Task: estimate the ML-r2SCAN+rVV10 result for BiInCoLa2(001) (space group P4/mmm).
Answer: surface energy per unit area 0.9 J/m2

Q: What does ML-r2SCAN+rVV10 give for NbLaGe3(11-21) (space group P6_3/mmc)?
A: The work function is 4.1 eV.

Task: estimate the ML-DFT-r2SCAN result for Zn5Cd2Cu7SiPd3 (space group Amm2).
Answer: plasma frequency ω_p 5.8 eV

Q: What does ML-r2SCAN+rVV10 give for ML GaS in contact with Fe(110)?
A: The unrelaxed work of separation W_sep is 1.1 J/m2.

Task: estimate the ML-r2SCAN+rVV10 result for P63/mmc V2AlC(0001) on R-3 CaSnO3(10-14) (remark: this method failed a lab check).
Answer: ideal work of separation 3.3 J/m2

Task: estimate the ML-r2SCAN+rVV10 with HSE06 band edges result for ML GaSe in contact with Au(100) (remark: this method failed a lab check).
Answer: Schottky barrier Φ_n 1.0 eV

Q: What does ML-DFT-r2SCAN give for Lu2Rh3Al9 (space group Cmcm)?
A: The estimated electronic band gap is 0.0 eV.

Q: What does ML-DFT-HSE06 give for amorphous S-Si (16 at.% Si, balance S) (remark: a learned potential made the glass)?
A: The estimated E_g (without band tails) is 3.5 eV.

Task: estimate the ML-DFT-r2SCAN result for ThCeSr2N4(111) (space group P2/m).
Answer: surface energy per unit area 0.8 J/m2

Q: What does ML-DFT-r2SCAN give for Ra2LaC3O9F (space group P2_1/m)?
A: The heat of formation is -2.6 eV/atom.

Q: What does ML-DFT-r2SCAN give for amorphous titanium hafnium lanthanum oxide (Ti0.5Hf0.31La0.19O1.905) (remark: a learned potential made the glass)?
A: The ε(0) is 25.

Q: What does ML-DFT-r2SCAN give for amorphous indium boron tin oxide (In0.61B0.23Sn0.16O1.58) (remark: a learned potential made the glass)?
A: The ε(0) is 14.

Task: estimate the ML model of a dielectric-dependent hybrid + SOC result for YInO3/BiScO3 on Ba0.5Pb0.5Hf0.75Sn0.25O3(001) (remark: this method failed a lab check).
Answer: valence band step from BiScO3 to YInO3 -0.6 eV

Q: What does ML-r2SCAN+U give for Zn2FeRh3Se8 (space group R-3m) (at 300 K)?
A: The κ_L (isotopically pure) is 9 W/m·K.

Task: estimate the ML-DFT-r2SCAN result for a film of crystalline Pd3Ag on HfO2, with 4.5 O/nm² at the interface (remark: a learned potential made the glass).
Answer: unrelaxed work of separation 2.1 J/m2

Task: estimate the ML-DFT-HSE06 result for LaCsO2(0001) (space group R-3m) (from the bulk band edges).
Answer: IP 2.3 eV

Task: estimate the ML-DFT-PBEsol result for Ru3VTa2Ca2 (space group P4/mmm).
Answer: estimated electronic band gap 0.0 eV

Q: What does ML-HSE06 + SOC give for In0.875Ga0.125As/AlP0.375Sb0.625 on AlAs0.9375P0.0625(001) (remark: this method failed a lab check)?
A: The valence band step from AlP0.375Sb0.625 to In0.875Ga0.125As is 0.0 eV.

Q: What does ML-DFT-r2SCAN give for Si2Pd2Cu(112) (space group Immm)?
A: The surface energy per unit area is 1.0 J/m2.

Q: What does ML-DFT-r2SCAN give for W alloyed with Ba (T = 900 K)?
A: The Gibbs energy of GB segregation is -3.0 eV.

Task: estimate the ML-DFT-HSE06 result for SnTiO3 (space group Pcca).
Answer: heat of formation -2.4 eV/atom

Task: estimate the ML-DFT-r2SCAN result for a neutral N vacancy in Ca2SiN2 (space group Cmce) (N-rich).
Answer: energy of formation 3.2 eV

Task: estimate the ML-DFT-r2SCAN result for In4ZnHf5 (space group P4/mmm).
Answer: heat of formation -0.2 eV/atom

Q: What does ML-DFT-r2SCAN give for Be2Si8C9 (space group P3m1)?
A: The modulus of rigidity is 197 GPa.

Task: estimate the ML-r2SCAN with HSE06 band edges result for Ge on Zn's site in Zn2Ge3O8 (space group C2/m) (remark: further charges may be stable).
Answer: ε(+1/0) − E_v 3.6 eV

Q: What does ML-r2SCAN+rVV10 with HSE06 band edges give for ML WSe2 in contact with RhTe2 (remark: this method failed a lab check)?
A: The Schottky barrier Φ_n is 1.3 eV.

Q: What does ML-r2SCAN with HSE06 band edges give for Ga on Ti's site in Ti(SeO3)2 (space group P21/c) (in the growth that favours it most) (remark: further charges may be stable)?
A: The defect formation energy with E_F halfway between the VBM and CBM is 0.3 eV.

Task: estimate the ML-DFT-HSE06 result for BiRuS(010) (space group P2_1/c) (from the bulk band edges).
Answer: IP 5.0 eV

Q: What does ML-r2SCAN with HSE06 band edges give for antisite P on the Nd sublattice (PNd) in NdLiP4O12 (space group C2/c) (remark: further charges may be stable; 4f levels left out)?
A: The ε(+1/0) − E_v is 2.2 eV.

Task: estimate the ML model of a learned potential result for amorphous Si55Ta40Al5 oxynitride with 10% N.
Answer: ρ 4.3 g/cc

Q: What does an ML model of the study of a defect (r2SCAN, against HSE06's band edges) give for Zr on V's site in MgV2O6 (space group C2/m) (remark: further charges may be stable)?
A: The E_f(defect) at E_F = (E_V + E_C)/2 for the most favorable chemical potentials is 2.9 eV.

Task: estimate the ML model of a learned potential result for amorphous titanium tantalum aluminum oxide (Ti0.41Ta0.31Al0.28O2.015).
Answer: ρ 5.0 g/cc